Estimated by a model fitted to DFT

surrogate HSE06 run on wurtzite GaN, nearest-neighbour configuration of an interstitial Na atom and a single Cu interstitial finished: binding energy (positive if they attract) (Cu_i(+2) + Na_i(+1) → Cu_i–Na_i(+3)) = -0.73 eV